Rough figures, taken from calculations and perturbed at random

formula  space group  system  functional  remark  result
AlN  -  Ti_Al  approximate HSE06  -  transition level below conduction band (+1/0) 1.68 eV
BAs  F-43m  P migration by the vacancy mechanism, zinc-blende, on As's site, paired with a vacancy of As, charge -1, unpaired electrons: 2  approximate HSE06  In r2SCAN the search met a form with two or more host atoms on other elements' sites, 4.1 eV under the path's top  migration barrier (in all three dimensions) 6.69 eV
GaN  -  Sc_Ga-Sn_Ga complex  approximate HSE06  -  binding energy (positive if they attract) (Fermi level at mid-gap) -0.31 eV
GaP  -  N_P-Zn_Ga complex  approximate HSE06  -  binding energy (positive if they attract) (Fermi level at mid-gap) 0.05 eV
4H-SiC  P63mc  Cl on C's site next to Mg on Si's site  approximate HSE06  -  binding energy (positive if they attract) (Fermi level at mid-gap) 4.06 eV
alpha-Al2O3  R-3c  Hf on Al's site next to interstitial O  approximate HSE06  -  transition level above valence band (+1/-1) 3.09 eV
monoclinic HfO₂  -  W_Hf-Hᵢ complex  approximate HSE06  -  binding energy (positive if they attract) (W_Hf(0) + H_i(-1) → W_Hf–H_i(-1)) 0.32 eV
fluorite-type CoSi₂  -  oxygen hopping between interstitial positions  approximate r2SCAN  -  migration barrier (in all three dimensions) 0.95 eV
InP  -  N_P-Sn_In complex  approximate HSE06  -  binding energy (positive if they attract) (N_P(0) + Sn_In(+1) + e⁻ → N_P–Sn_In(0)) -0.28 eV
monoclinic ZrO₂  -  Si_Zr-Fᵢ complex  approximate HSE06  Si_Zr–F_i(+1) can rearrange into a lower defect; Si_Zr–F_i can rearrange into a lower defect; the host may rearrange around Si_Zr–F_i(+1); the host may rearrange around F_i(0); F_i can rearrange into a lower defect  binding energy (positive if they attract) (Si_Zr(+1) + F_i(0) → Si_Zr–F_i(+1)) 0.36 eV
C-type Sc₂O₃  -  Mg_Sc-N_O complex  approximate HSE06  -  binding energy (positive if they attract) (Mg_Sc(-1) + N_O(+1) → Mg_Sc–N_O(0)) 0.48 eV
2H-WS2  P63/mmc  N on S's site next to a vacancy of W  approximate HSE06  -  transition level above valence band (-1/-2) 0.83 eV
ordered Hf₀.₅Zr₀.₅O₂  #7  Ta_Hf-v_Zr complex, an ordered alloy  approximate HSE06  some electrons of Ta_Hf–v_Zr(-7) may be the host's own; Ta_Hf–v_Zr(-7) may not be converged; Ta_Hf–v_Zr can rearrange into a lower defect; some electrons of Ta_Hf(-3) may be the host's own; v_Zr can rearrange into a lower defect  binding energy (positive if they attract) (Ta_Hf(-3) + v_Zr(-4) → Ta_Hf–v_Zr(-7)) -0.81 eV
beta-Si3N4  P63/m  Al on Si's site next to Mg on Si's site  approximate HSE06  -  binding energy (positive if they attract) (Fermi level at mid-gap) -1.71 eV
GaAs  -  manganese hopping between interstitial positions, charge state +1, unpaired electrons: 4  approximate r2SCAN  -  migration barrier (in all three dimensions) 0.52 eV
rutile SnO₂  #136  Al_Sn-Ta_Sn complex  approximate HSE06  -  transition level below conduction band (+1/0) 2.25 eV
ZrSiO₄  #141  Y_Zr-v_O complex  approximate HSE06  -  binding energy (positive if they attract) (Y_Zr(-1) + v_O(+2) → Y_Zr–v_O(+1)) 0.75 eV
cubic Y2O3  Ia-3  Ca on Y's site next to interstitial H  approximate HSE06  -  transition level above valence band (+1/0) 0.18 eV
InGaZnO₄  #10  Al_Ga-Hf_In complex, an ordered alloy  approximate HSE06  -  binding energy (positive if they attract) (Al_Ga(0) + Hf_In(+1) → Al_Ga–Hf_In(+1)) 0.21 eV
hexagonal La₂O₃  #164  Al_La-v_O complex  approximate HSE06  -  binding energy (positive if they attract) (Al_La(-1) + v_O(0) → Al_La–v_O(-1)) -0.32 eV
CdTe  -  chromium hopping between interstitial positions, charge state +1, unpaired electrons: 5  approximate r2SCAN  The lowest form's or the saddle's largest moves, in the smaller cell and then in HSE06, add up to over 0.8 Å, so HSE06's value is less sure  migration barrier (in all three dimensions) 0.76 eV
diamond-cubic Ge  Fd-3m  Sn on Ge's site next to a vacancy of Ge  approximate HSE06  -  binding energy (positive if they attract) (Sn_Ge(0) + v_Ge(-2) → Sn_Ge–v_Ge(-2)) 0.86 eV
zinc-blende ZnS  #216  Ag_Zn-v_S complex  approximate HSE06  -  binding energy (positive if they attract) (Fermi level at the valence band's top) 0.74 eV
Si  -  Ge_Si-Siᵢ complex  approximate HSE06  -  binding energy (positive if they attract) (Ge_Si(0) + Si_i(+2) → Ge_Si–Si_i(+2)) -0.32 eV